{"formula": "Zr2OP2", "sg": "#144", "xc": "ML-r2SCAN shifted to the HSE06 gap", "long-wavelength refractive-index anisotropy": 0.14}
{"formula": "Ag2Cu(NO3)4", "sg": "#2", "xc": "ML-r2SCAN shifted to the HSE06 gap", "long-wavelength refractive-index anisotropy": 0.14}
{"formula": "TbVO2(SO3)2", "sg": "#11", "xc": "ML-r2SCAN shifted to the HSE06 gap", "long-wavelength refractive-index anisotropy": 0.13}
{"formula": "Bi4CuO8", "sg": "#1", "xc": "ML-r2SCAN shifted to the HSE06 gap", "long-wavelength refractive-index anisotropy": 0.4}
{"formula": "Na3NpCl7", "sg": "#8", "xc": "ML-r2SCAN+rVV10 shifted to the HSE06 gap", "long-wavelength refractive-index anisotropy": 0.017}
{"formula": "CaCoO3", "sg": "#2", "xc": "ML-r2SCAN+U shifted to the HSE06 gap", "long-wavelength refractive-index anisotropy": 0.3}
{"formula": "Ti6H17Cl2N3O5Pt", "sg": "#2", "xc": "ML-r2SCAN+rVV10 shifted to the HSE06 gap", "long-wavelength refractive-index anisotropy": 0.20}
{"formula": "Si10H26Cl2N6ZnO8", "sg": "#2", "xc": "ML-r2SCAN+rVV10 shifted to the HSE06 gap", "long-wavelength refractive-index anisotropy": 0.03}
{"formula": "C10F17O3PbIn2", "sg": "P-1", "xc": "ML-r2SCAN+rVV10 shifted to the HSE06 gap", "long-wavelength refractive-index anisotropy": 0.17}
{"formula": "K3BiCl6", "sg": "#15", "xc": "ML-r2SCAN+rVV10 shifted to the HSE06 gap", "long-wavelength refractive-index anisotropy": 0.015}
{"formula": "MnTiO4", "sg": "#84", "xc": "ML-r2SCAN+U shifted to the HSE06 gap", "long-wavelength refractive-index anisotropy": 0.18}
{"formula": "Ca4Hf4GeSi3O20", "sg": "#1", "xc": "ML-r2SCAN shifted to the HSE06 gap", "long-wavelength refractive-index anisotropy": 0.04}
{"formula": "Na3MoReO8", "sg": "#160", "xc": "ML-r2SCAN shifted to the HSE06 gap", "long-wavelength refractive-index anisotropy": 0.017}
{"formula": "yttrium vanadate", "sg": "#30", "xc": "ML-r2SCAN shifted to the HSE06 gap", "long-wavelength refractive-index anisotropy": 0.15}
{"formula": "Mg2B4TeMoO12", "sg": "#4", "xc": "ML-r2SCAN+U shifted to the HSE06 gap", "long-wavelength refractive-index anisotropy": 0.16}
{"formula": "Ba2Y2MnCd2Se7", "sg": "#146", "xc": "ML-r2SCAN shifted to the HSE06 gap", "long-wavelength refractive-index anisotropy": 0.04}